Surrogate-model predictions

When the Mn-on-Hf substitution as a nearest neighbour of F substituting for O in monoclinic HfO2 (P21/c) is calculated with ML-HSE06 (remark: shallow levels aren't counted), the ε(+1/0) measured down from the conduction band edge is 4.14 eV.
When an extra Cl atom between lattice sites next to a single Fe atom replacing Al in α-Al2O3 is calculated with ML-HSE06 (remark: shallow levels aren't counted), the +1/0 transition level relative to the CBM (downward) is 5.26 eV.